HfC<sub>2</sub>N<sub>4</sub>(10-13) slab in P-3m1, No. 164 | ML-r2SCAN meta-GGA | ionization potential 6.49 eV
LuLaO3 in P63/mmc, (10-10) surface | ML-r2SCAN meta-GGA | ionization potential 5.11 eV